Surrogate-model predictions

1. YNi$_{2}$(111)/GaF$_{3}$(0001): ML-predicted r2SCAN+rVV10 (remark: this method failed a lab check: work of separation) work of separation 4.08 J/m²
2. LuVO$_{4}$(100)/Ag$_{2}$GeS$_{3}$(110): ML-predicted r2SCAN+rVV10 work of separation 0.59 J/m²